# Machine-learning estimates for real and hypothetical materials

Compound; Symmetry; System; Theory; Energy of formation [eV]
C₇Nb₄Ta₃; P6₃/m; Va_Nb[0], Nb-rich; ML-DFT-r2SCAN; 3.79
LiS₂SbScSrYb; R3̄m; Va_S[0], S-rich; ML-DFT-r2SCAN; 5.42
O₇TeY₃; Fm3̄m; Va_O[0], O-rich; ML-DFT-r2SCAN; 2.14
Li₂Pt₃Y; P6/mmm; Va_Pt[0], Pt-rich; ML-DFT-r2SCAN; 2.19
Er₃InS₆; Pnnm; Va_S[0], S-rich; ML-r²SCAN+rVV10; 2.41
K2MgZn2Se4; C2/m; neutral Zn vacancy, Zn-rich; ML-r²SCAN+rVV10; 2.52
GaInN₂; Pmc2₁; Va_N[0], N-rich; ML-DFT-r2SCAN; 1.44
Hf₆S; P1̄; Va_S[0], S-rich; ML-DFT-r2SCAN; 4.22
InLa3O6; Ibam; neutral O vacancy, O-rich; ML-DFT-r2SCAN; 4.20
HfN₄Si₂; R3̄m; Va_N[0], N-rich; ML-DFT-r2SCAN; 4.09
CaP₄Rh₆; P6̄m2; Va_P[0], P-rich; ML-DFT-r2SCAN; 2.46
BiSe₁₁Sn₇Y₁₂; Cmmm; Va_Sn[0], Sn-rich; ML-r²SCAN+rVV10; 0.60